Machine-learning estimates, not calculations

PdSb2(100) on TaNi2(112) was studied in surrogate r²SCAN+rVV10, where its work of separation per unit area equals 3.3 J/m^2. Within surrogate r²SCAN+rVV10, TaN(10-11) (P-62m) on ZrSi2(001) is found to have a work of separation per unit area of 2.9 J/m^2. the Al(001)/ZnF2(110) interface was studied in surrogate r²SCAN+rVV10 (remark: this method failed a lab check: a work of adhesion's change between two substrates), where its interface separation energy equals 0.6 J/m^2. Within surrogate r²SCAN+rVV10, Na(110) on RhSi(001) (FeSi structure) (remark: this method has passed no lab check, and failed one on pairs that react) is found to have an interface separation energy of 1.5 J/m^2. PdGa(100) on La2Sn2O7(100) was studied in surrogate r²SCAN+rVV10 (remark: this method failed a lab check: work of separation), where its work of separation per unit area equals 1.4 J/m^2. Pt(110) on hexagonal Co(0001) was studied in surrogate r²SCAN+rVV10, where its work of separation per unit area equals 4.3 J/m^2. P63/m Ti3Se4(10-10) on Fm-3m Ir(111) was studied in surrogate r²SCAN+rVV10, where its work of separation per unit area equals 2.5 J/m^2.